Surrogate-model predictions

formula	symmetry	case	functional	result
wurtzite GaN	P63mc	W-on-Ga substitution adjacent to the Cd_Ga substitutional defect	ML-predicted HSE06	charge-conserving binding energy for Cd_Ga(-1) + W_Ga(+2) → Cd_Ga–W_Ga(+1) 1.09 eV
monoclinic HfO2	-	Mn on Hf's site next to Y on Hf's site	surrogate HSE06	binding energy evaluated at the host's own trapped hole's level 0.24 eV
monoclinic ZrO2	-	Ga on O's site next to interstitial Cu	ML-predicted HSE06	binding energy for E_F pinned at the conduction band's bottom 0.73 eV
Ga2O3	C2/m	0 state of the Ni interstitial, β-phase	ML-estimated HSE06	energy barrier for diffusion (excluding formation) 0.38 eV